monoclinic Sn2Ca5As6 in P2/m, no. 10 by ML-DFT (r2SCAN) => G 26.0 GPa
trigonal CaGeP2 in P3m1, no. 156 by ML-hybrid DFT (HSE06) => estimated band gap 0.00 eV
triclinic C13H18ClNO2 in P-1, no. 2 by ML-r2SCAN+rVV10 => me* 7.5 m₀
tetragonal PdTi2Si2 in P4/mbm, no. 127 by ML-hybrid DFT (HSE06) => estimated band gap 0.00 eV
tetragonal Zn2Ni3Ti (103) in P4/mmm, no. 123 by ML-DFT (r2SCAN) => workfunction 4.60 eV
tetragonal Cr12K2Cs4O39 in I4_1/a, no. 88 by ML-hybrid DFT (HSE06) => electronic dielectric constant 2.90
largely disordered BeSc on amorphous ZrO2 by ML-DFT (r2SCAN) (remark: a learned potential made the glass) => unrelaxed interfacial separation energy per unit area 4.77 J m-2
tetragonal SnLa4Te2 in I4_1/amd, no. 141 by ML-r2SCAN+rVV10 => B0 55 GPa
rhombohedral Fe8Ta3Ti in R3m, no. 160, neutral Ti vacancy (VTi), under titanium-rich conditions by ML-DFT (r2SCAN) => formation energy E_f 3.28 eV
monolayer SnS on Cu(110) by ML-r2SCAN+rVV10 => unrelaxed separation energy per unit area 1.42 J m-2
In(101) on HfGeO4(001) by ML-r2SCAN+rVV10 with HSE06 band edges => Schottky barrier height for electrons 1.41 eV
amorphous B18Si8W74 by ML-DFT (r2SCAN) (remark: a learned potential made the glass; the modulus is about 15% above a fully relaxed glass's) => tensile modulus 255 GPa